Machine-learning estimates, not calculations

When Fm-3m Rh2P(100) on I4/mcm CuAl2(101) is calculated with ML-estimated r²SCAN+rVV10, the work of interfacial separation is 4.59 J m-2. We ran ML-estimated r²SCAN+rVV10 on a Pd₃S(111) [Cmcm]/VB₂(101̄1) [P6/mmm] junction and found that its work of interfacial separation is 2.92 J m-2. When Pm-3m VTc(100) on Fm-3m LiF(100) is calculated with ML-estimated r²SCAN+rVV10 (remark: this method failed a lab check: work of separation), the work of interfacial separation is 0.45 J m-2. We ran ML-estimated r²SCAN+rVV10 on Fm-3m Pd(100) on P63/mmc K3Bi(10-10) (remark: this method failed a lab check: work of separation) and found that its work of interfacial separation is 1.43 J m-2.